Cu on Zn's site in Na2SrZn2S4 (C2/m) (in the growth that favours it most) was studied in ML-r2SCAN+rVV10 with HSE06 band edges (remark: further charges may be stable), where its energy of defect formation with the Fermi level at the gap centre equals 0.01 eV. Within ML-DFT (r2SCAN), the (10-11) PtSi2O6 surface (P-3) is found to have an IP of 7.41 eV. Within ML-DFT (r2SCAN), the (0001) surface of BaSnAs2O6 (R-3) is found to have an IP of 4.50 eV. GdGaTeO6 (C2/c) was studied in ML-r2SCAN+U, where its electron effective mass m* equals 0.51 mₑ. InSn2Se4 (R-3m) was studied in ML-DFT (r2SCAN), where its estimated energy band gap equals 0.00 eV. Within ML-DFT (r2SCAN), the (2-1-16) ZnHf(BO3)2 surface (R-3) is found to have an IP of 7.39 eV. the zinc aluminum oxide ZnAl10O16 (Cm) was studied in ML-PBE0, where its static dielectric constant equals 8.8. Within ML-r2SCAN+U and HSE06, KNaFeTi4O10 (P-1) is found to have a static dielectric constant of 18.0. Re3Mn/a-HfSiO4 was studied in ML-DFT (r2SCAN) (remark: a learned potential made the glass), where its work of separation with slabs frozen at the interface geometry equals 1.66 J/m^2. Within an ML model of a dielectric-dependent hybrid + spin-orbit coupling, Ca0.5Pb0.5SnO3/La0.5Y0.5ScO3 on SrTiO3(001) (remark: this method failed a lab check) is found to have a valence band offset (Ca0.5Pb0.5SnO3 relative to La0.5Y0.5ScO3) of 0.82 eV. In0.5Al0.125Ga0.375As/In0.125Al0.1875Ga0.6875As on InP(110) was studied in ML-HSE06 + spin-orbit coupling (remark: this method failed a lab check), where its valence band offset (In0.5Al0.125Ga0.375As relative to In0.125Al0.1875Ga0.6875As) equals -0.07 eV. Within ML-r2SCAN+U, the nickel manganese tin oxide Ni2MnSnO6 (R3) is found to have a modulus of rigidity (G) of 101 GPa.